formula	symmetry	case	method	E_vac − E_VBM [eV]
ZrVO₄ (100)	I4₁md, No. 109	from the bulk band edges	ML-HSE06	7.07
cryolite-type Na₃GaF₆ (001)	-	from the bulk band edges	ML-r2SCAN	8.08
CdAt (0001)	P3̄m1, No. 164	from the bulk band edges	ML-r2SCAN	5.43
BaCoP₂O₇ (100)	P2₁, No. 4	from the bulk band edges	ML-HSE06	6.79
Zr₂S₅ (100)	I4/m, No. 87	from the bulk band edges	ML-HSE06	6.33
PbF₂ (202̄1)	P6̄2m, No. 189	from the bulk band edges	ML-r2SCAN	6.89
FeVCl₆ (010)	C2/c, No. 15	from the bulk band edges	ML-HSE06	8.12
LaMoO₄ (100)	Cmcm, No. 63	from the bulk band edges	ML-r2SCAN+U	4.86
BaTiF₅ (113̄)	P1, No. 1	from the bulk band edges	ML-r2SCAN+U	4.83
C₄H₁₄Na₂O₉S₄ (100)	Pc, No. 7	from the bulk band edges	ML-HSE06	6.12
Ba₂ClOF₂ (0001)	P6₃22, No. 182	from the bulk band edges	ML-r2SCAN	5.52
KB₃H₈ (130)	Cmcm, No. 63	from the bulk band edges	ML-HSE06	8.06
Tl₃Si₂O₈ (001)	P2₁/c, No. 14	from the bulk band edges	ML-HSE06	7.13
Ca₃As₂S₈ (011̄2)	R3̄c, No. 167	from the bulk band edges	ML-HSE06	6.45
SrMg5Br12	C2/m	(100) surface, from the bulk band edges	ML-HSE06	7.97
BaAl₂Ti₂O₈ (101̄0)	P3̄, No. 147	from the bulk band edges	ML-HSE06	8.60
TlYBeF₆ (100)	P2₁/m, No. 11	from the bulk band edges	ML-HSE06	7.87
Ca5AgO6	C2/m	(10-1) surface, from the bulk band edges	ML-HSE06	4.81
Ga₅Cr₃O₁₂ (101)	P2₁/m, No. 11	from the bulk band edges	ML-r2SCAN+U	6.54
SrV₂O(AsO₄)₂ (001)	Pnma, No. 62	from the bulk band edges	ML-HSE06	7.12
KRb₂Cu₃S₇ (001)	Cmcm, No. 63	from the bulk band edges	ML-HSE06	4.25
PdOF2	Immm	(001) surface, from the bulk band edges	ML-HSE06	9.26
SbAsOSeS (100)	P2₁, No. 4	from the bulk band edges	ML-HSE06	5.90
GeSe₂ (101)	I4̄2d, No. 122	from the bulk band edges	ML-HSE06	6.26